Sc2CrMn5B2 in No. 127 was studied in ML-r²SCAN, where its bare plasma frequency ωpl equals 2.91 eV.
Within ML-r²SCAN, from the Fermi surface, SrHg4Cd in No. 174 is found to have a mean free-carrier plasma frequency ωpl of 4.22 eV.
Within ML-r²SCAN, Zr4CoRu in I422 is found to have a bare plasma frequency ωpl of 2.70 eV.
Within ML-r²SCAN, MgSc2Nb2Ga11Fe8 in No. 147 is found to have a bare plasma frequency ωpl of 2.00 eV.
Mn3Ge2AsIr2Ru in P-62m was studied in ML-r²SCAN, where its bare plasma frequency ωpl equals 3.24 eV.
Mn27FeCo30MoW7 in No. 1 was studied in ML-r²SCAN, where its bare plasma frequency ωpl equals 1.74 eV.
Ni3Sn2Si2 in No. 11 was studied in ML-r²SCAN, where its bare plasma frequency ωpl equals 5.02 eV.
Within ML-r²SCAN, Mg2FeCo3 in R-3m is found to have a bare plasma frequency ωpl of 5.32 eV.